Rough figures, taken from calculations and perturbed at random

With approximate HSE06, we obtain for a nearest-neighbor pair of phosphorus replacing a selenium atom and molybdenum at a tungsten site in 2H-WSe2 in P63/mmc a binding energy of the neutral pair of 0.58 eV.